Task: estimate the ML-r2SCAN result for Al2GaPt3 [Cmmm, no. 65].
Answer: Re(ε) at 633 nm -3.4

Task: estimate the ML-r2SCAN result for Ru2Ti [Pnma, no. 62].
Answer: Re(ε) at 633 nm 7.2

Q: What does ML-r2SCAN give for AuCuP2 [P-3m1, no. 164]?
A: The Re(ε) at 633 nm is -5.6.

Task: estimate the ML-r2SCAN result for SmPt6Sb3As [P-6m2].
Answer: Re(ε) at 633 nm 1.8

Q: What does ML-r²SCAN+rVV10 give for Y3Mn8NiTe16 [C2/m]?
A: The Re(ε) at 633 nm is 6.7.

Task: estimate the ML-r2SCAN result for YIrSn [P-62m].
Answer: Re(ε) at 633 nm 10.2

Q: What does ML-r2SCAN give for Ca2Ir2In [P4/mbm]?
A: The Re(ε) at 633 nm is 4.7.

Task: estimate the ML-r2SCAN result for H2Ir [Fm-3m, no. 225].
Answer: Re(ε) at 633 nm -4.9

Q: What does ML-r2SCAN give for ordered Ba0.6Sr0.4MgZn2Sn2 [I4/mmm, no. 139]?
A: The Re(ε) at 633 nm is 8.9.

Task: estimate the ML-r2SCAN result for As3AuCa2Ni4 [P-4m2, no. 115].
Answer: Re(ε) at 633 nm -3.5

Task: estimate the ML-r2SCAN result for Nb4V4CrAg3 [Cmmm].
Answer: Re(ε) at 633 nm -4.0

Task: estimate the ML-r2SCAN result for Y2ScCo6As3C3 [P2/m].
Answer: Re(ε) at 633 nm 4.5